ML estimates for materials that may not exist

Calculations on the trigonal La2O3(01-11)/cubic SrTe(100) interface with ML-r2SCAN+rVV10 with HSE06 band edges yield a valence-band offset (La2O3 minus SrTe) of -2.1 eV.
Calculations on the trigonal Er2O2Se(01-11)/triclinic HfZrO4(001) [baddeleyite (001)] interface with ML-r2SCAN+rVV10 with HSE06 band edges (remark: 4f levels left out) yield a valence-band offset (Er2O2Se minus HfZrO4) of 2.4 eV.
With ML-r2SCAN+rVV10 with HSE06 band edges, we obtain for Pm-3m CsCl(110) on I-42d CuInS2(101), fit 2 a valence-band offset (CsCl minus CuInS2) of -2.4 eV.
Calculations on the orthorhombic BaI2(100)/orthorhombic Ag2BaSnSe4(001) interface with ML-r2SCAN+rVV10 with HSE06 band edges yield a valence-band offset (BaI2 minus Ag2BaSnSe4) of -1.9 eV.